According to an ML model of a learned potential, a-AlSe (atomic ratio Al:Se = 18:82) has a density of 3.9 g/cm³.
According to ML-r²SCAN+rVV10, Hf18H16MgN5O4 (space group P-1) has a predicted band gap of 0.0 eV.